At the ML-r2SCAN+rVV10 with HSE06 band edges level, Ag(111) on NaF(110) (rock salt structure) shows an electron barrier of 3.86 eV.

At the ML-r2SCAN+rVV10 with HSE06 band edges level, N at the Te position in orthorhombic InTe [No. 36] (remark: further charges may be stable) shows a transition level above valence band (0/-1) of 0.09 eV.

At the ML model of a learned potential level, amorphous Al$_{0.49}$Y$_{0.2}$Si$_{0.19}$Sc$_{0.12}$O$_{1.595}$ shows a density of 3.42 g/cm³.

According to ML-r²SCAN, triclinic AgSbTeSe [No. 2] (remark: without LO-TO splitting) has a highest zone-center phonon frequency of 186 cm-1.

At the ML-r2SCAN+rVV10 level, rhombohedral ZnTi(BO$_{3}$)$_{2}$ [No. 148] shows a predicted band gap of 3.11 eV.

According to ML-revTPSS, orthorhombic Sc$_{12}$Ta$_{2}$Al$_{9}$Pd$_{6}$ [No. 25] has a formation energy of -0.60 eV/atom.

According to ML-r²SCAN, tetragonal CaNi$_{2}$Rh$_{2}$ [No. 139] has a plasma frequency of 4.08 eV.

At the ML-r²SCAN level, tetragonal ScCrNi$_{12}$Ge$_{8}$ [No. 83] shows a predicted band gap of 0.00 eV.

According to ML-r2SCAN+U, orthorhombic K$_{2}$Zn$_{2}$(SO$_{4}$)$_{3}$ [No. 19] has a hole mass of 15.1 m_e.

At the ML-r2SCAN with HSE06 band edges level, S on the Lu site in orthorhombic MgLu$_{2}$S$_{4}$ [No. 62] (remark: further charges may be stable) shows a transition level above valence band (0/-1) of 1.41 eV.

According to ML-r²SCAN, TiFeCoPt [Cm] has a shear modulus of 75 GPa.

At the ML-r²SCAN level, amorphous Y38Si32Ta30 oxide (remark: a learned potential made the glass) shows a predicted gap with tail states of 4.08 eV.

At the ML-r²SCAN level, the (031) surface of La3YCo2Hg4 [Pm] shows a surface energy of 0.87 J/m2.

At the ML-r2SCAN+U and HSE06 level, RbLuZnWO6 [P21] shows a static dielectric constant of 14.0.

At the ML-r²SCAN level, orthorhombic Rb$_{2}$CaMgF$_{6}$ [No. 26] shows an electronic permittivity by r2SCAN of 2.10.

According to ML-r²SCAN, orthorhombic Ba$_{3}$Pd$_{4}$As$_{4}$ [No. 71] has a predicted band gap of 0.00 eV.